Estimates, from a fitted model

ML-estimated elastic constant c44 [GPa]
HgAs0.1Te0.9 is 16.2